Machine-learning estimates, not calculations

monoclinic ZrO2, La substituting for Zr immediately neighbouring Cu at a site normally held by Zr; ML-predicted HSE06; binding energy (positive if they attract) (Fermi level at the conduction band's bottom): -0.1 eV
quartz (SiO2) (space group P3221), Re at a site normally held by Si adjacent to a single H interstitial; surrogate HSE06; pair binding energy at total charge +3: -1.51 eV
θ-Al2O3, Zr on Al's site next to interstitial K; ML-predicted HSE06; binding energy in the neutral charge state: 1.81 eV
diamond cubic Si, substitutional Cr on the Si site as a nearest neighbour of the O_i defect; ML-estimated HSE06; binding energy (positive if they attract) (Fermi level at the conduction band's bottom): 0.37 eV
monoclinic HfO2 (space group P21/c), complex of a V_Hf vacancy and a V_Hf vacancy; ML-HSE06; pair binding energy at total charge -4: 1.39 eV
2H-MoS2 (space group P63/mmc), B_Mo-F_S pair; ML-HSE06; complex binding energy for total charge -2: 1.64 eV
zinc-blende SiC, extra, interstitial H atom beside Se in place of one C atom; ML-predicted HSE06; binding energy for E_F pinned at the valence band's top: -0.84 eV
wurtzite GaN (space group P63mc), As on Ga's site next to Mg on Ga's site; surrogate HSE06; pair binding energy at total charge +1: 1.03 eV
beta-Si3N4 (space group P63/m), substitutional C on the Si site paired with As at a site normally held by N at nearest-neighbour distance; ML-estimated HSE06; binding energy (positive if they attract) (between neutral defects): 2.06 eV
Hf0.5Zr0.5O2 in hafnia's polar orthorhombic form, with Hf and Zr in alternate (001) planes, first-neighbour pair formed by substitutional W on the Hf site and Sb at a site normally held by Zr; ML-predicted HSE06; binding energy associated with Sb_Zr(+1) + W_Hf(0) → Sb_Zr–W_Hf(+1): 0.17 eV
zinc-blende GaAs, substitutional Li on the Ga sublattice next to interstitial N; ML-predicted HSE06; E_B (neutral): 1.48 eV
zinc-blende InP, H interstitial next to a single Sr atom replacing In; surrogate HSE06; E_B (neutral): 2.17 eV